Surrogate-model predictions.

Crystal  Symmetry  Functional  Estimated band gap [eV]
Ti₂N₂Te  Cmc2₁, orthorhombic  ML-DFT-HSE06  0.22